| Compound | Space group | Method | Cohesion energy [eV per atom] |
|---|---|---|---|
| LaRh2Si2 | I4/mmm | ML-DFT-r2SCAN | 5.96 |
| Ac2NHTe | I-4m2 | ML-DFT-r2SCAN | 4.74 |
| GdY7Te6Cl2O2F6 | P1 | ML-r²SCAN+rVV10 | 5.72 |
| Hf4WCo5 | P4/mmm | ML-DFT-r2SCAN | 6.04 |
| Mg3Zr13Re5Mo3 | P6/m | ML-DFT-r2SCAN | 5.78 |
| RaCd2O3 | Immm | ML-DFT-r2SCAN | 3.75 |
| NH4AgI3 | P-4m2 | ML-DFT-r2SCAN | 2.66 |
| C14H15Cl2N3Zn | P-1 | ML-r²SCAN+rVV10 | 4.79 |
| K3PdGe4 | Pmmn | ML-DFT-r2SCAN | 3.05 |
| Co5Pt2Mn2 | C2/m | ML-DFT-r2SCAN | 4.75 |
| GdPa6Nb4Se9S8 | P2/m | ML-DFT-r2SCAN | 5.64 |
| Ba4Yb3 | I4/mmm | ML-DFT-r2SCAN | 2.09 |
| CsBr6O6 | P4/mmm | ML-DFT-r2SCAN | 2.15 |
| SrSb2S4 | P31m | ML-DFT-r2SCAN | 3.54 |
| Cs7GeAu7Se15 | P1 | ML-r²SCAN+rVV10 | 3.24 |
| Cs2Hf11CrTe8 | Cmmm | ML-r²SCAN+rVV10 | 5.22 |
| Zr3C2S | P63/mmc | ML-DFT-r2SCAN | 7.30 |
| Ca3YAl4 | Aea2 | ML-DFT-r2SCAN | 3.38 |
| Ag4PdZnSi2 | P-4m2 | ML-DFT-r2SCAN | 3.21 |
| HfNbNi2Cu2Al2 | P-4m2 | ML-DFT-r2SCAN | 5.05 |
| Sc3TiVZn8 | R3m | ML-DFT-r2SCAN | 2.88 |
| Sc3Al3N | Pmm2 | ML-DFT-r2SCAN | 4.86 |
| Er8Fe7B32Pd | Cmcm | ML-DFT-r2SCAN | 6.23 |
| Ac2La2MgV4Au | I4/mmm | ML-DFT-r2SCAN | 3.96 |